Predictions of a model fitted to DFT for real and hypothetical materials (not simulated directly)

Calculations on NaTaO3/SrZrO3 on a (001) SrTiO3 substrate with an ML model of a dielectric-dependent hybrid with spin–orbit coupling (remark: this method failed a lab check) yield a valence-band edge of NaTaO3 above that of SrZrO3 of 0.12 eV.
With ML-DFT (r2SCAN), we obtain for LaAgGaTaO6 (R-3m) (remark: without LO-TO splitting) a highest-frequency Γ mode without LO–TO splitting of 833 cm⁻¹.
With ML-DFT (r2SCAN), we obtain for the (110) surface of Be2SnSiSb4 (C2/c) an ionisation energy of 4.74 eV.
With ML-DFT (r2SCAN), we obtain for TlCrSnS4 (P-1) (at 300 K) a κL (isotopically pure) of 1.77 W/m·K.
With an ML model of the study of adsorption in HSE06+D4 (starting from r²SCAN's structures), we obtain for the ScZr4N4 (001) surface (C2/m) an E_ads of CO (HSE06+D4) of -3.58 eV.
Calculations on scandium niobate (P21) with ML-hybrid DFT (HSE06) yield an estimated band-gap energy of 4.70 eV.
With ML-hybrid DFT (HSE06), we obtain for GaSbO4 (I41/a) an ε∞ of 4.08.
Calculations on Ge vacancy migration in Ca3Fe4Ge4 (I-43m) (path: the easiest) with ML-r²SCAN on a learned potential's paths yield an activation energy for migration of 1.27 eV.
With ML-r²SCAN+rVV10, we obtain for Sc2Al2TeSO4 (P-1) (temperature: 300) an isotopically pure average lattice thermal conductivity at 300 K (r2SCAN, BTE) of 6.8 W/m·K.
Calculations on ZnCdSe (Zn content 56.25%)/GaAs0.0625P0.3125Sb0.625 on a (001) Zn0.625Cd0.375Se substrate with ML-HSE06 with spin–orbit coupling (remark: this method failed a lab check) yield a valence-band edge of Zn0.5625Cd0.4375Se above that of GaAs0.0625P0.3125Sb0.625 of -1.31 eV.
With ML-HSE06 with spin–orbit coupling, we obtain for ZnCdSe (Zn content 18.75%)/HgMgSe (Hg content 31.25%) on a (001) Zn0.125Cd0.875Se substrate (remark: this method failed a lab check) a valence-band edge of Zn0.1875Cd0.8125Se above that of Hg0.3125Mg0.6875Se of 0.23 eV.
With ML-r²SCAN and r²SCAN+rVV10, we obtain for Bi2Te2S (P63mc) a low-frequency dielectric constant of 60.4.
Calculations on LiPtGe2 (Fm-3m) with ML-PBEsol with spin–orbit coupling yield a ρ(300 K) of 26.6 μΩ·cm.
With ML-DFT (r2SCAN), we obtain for ScNi4Rh (I4132) a compression modulus of 186 GPa.
Calculations on CuMoO3F2 (P21/m) with ML-DFT (r2SCAN) (remark: without LO-TO splitting) yield a highest-frequency Γ mode without LO–TO splitting of 978 cm⁻¹.
With ML-HSE06 with spin–orbit coupling, we obtain for ZnCdSe (Zn content 93.75%)/AlAs on a (001) GaAs substrate (remark: this method failed a lab check) a conduction-band edge of AlAs above that of Zn0.9375Cd0.0625Se of 0.20 eV.
With ML-DFT (r2SCAN), we obtain for one aluminum and one manganese atom with their lattice sites swapped in Mn3Al2B2 (Cmmm) (charge: 0) a defect formation energy E_form of a closely spaced antisite pair of 1.23 eV.
Calculations on O on P's site in AlSiP (P3m1) with ML-r²SCAN with HSE06 band edges (remark: further charges may be stable) yield a trap level Et − Ev (1+/0) of 1.18 eV.
Calculations on a two-layer La2PBr2 slab with ML-r²SCAN+rVV10 (remark: this method failed a lab check) yield a work of separation of 0.203 J/m².
Calculations on the Tm3YS6 (100) surface (P21212) with ML-r²SCAN+rVV10 (remark: 4f levels left out) yield an ionisation energy of 5.92 eV.
Calculations on Ba2PdS3 (Immm) with ML-r²SCAN+rVV10 yield a modulus of elasticity in shear of 27.5 GPa.
Calculations on LiAl7B16 (P6/mmm) with ML-r²SCAN, quasi-harmonic to first order yield an αV/3 at 300 K (r2SCAN) of 9.2 ppm/°C.
With ML-DFT (r2SCAN), we obtain for Zr3ScTiAs3 (I222) a compression modulus of 127 GPa.
With ML-DFT (r2SCAN), we obtain for MnV/ZrO2 (remark: a learned potential made the glass) a W_sep (unrelaxed) of 3.47 J/m².
With ML-r²SCAN+rVV10, we obtain for the Na(100)/MnAl(001) interface (remark: this method failed a lab check) a work of separation of 1.10 J/m².
With ML-DFT (r2SCAN), we obtain for Ni2PtSi (Fmmm) a modulus of elasticity in shear of 82 GPa.
With ML-DFT (r2SCAN), we obtain for ScZn2Sn (I4/mmm) a formation energy from the elements of -0.35 eV atom⁻¹.
Calculations on CuPd(110) on Mg2SiO4(100) (olivine structure) with ML-r²SCAN+rVV10 with HSE06 band edges yield an n-type SBH of 3.84 eV.
Calculations on silver antimony selenide (C2/c) with ML-r²SCAN+rVV10 yield a formation energy from the elements of -0.20 eV atom⁻¹.
Calculations on TaFeB (Pnma) with ML-DFT (r2SCAN) yield a ρ(300 K) of 43.4 μΩ·cm.
With ML-r²SCAN+rVV10 with HSE06 band edges, we obtain for Pm-3m ScPd3(100) on Fm-3m HgF2(111) (remark: this method failed a lab check) an n-type SBH of -0.28 eV.
With ML-r²SCAN+rVV10, we obtain for a-ZrO2-HfO2-SiO2 (31 mol% HfO2 and 22 mol% SiO2, balance ZrO2) (remark: a learned potential made the glass) a mass density (ρ) of 6.00 g/cm3.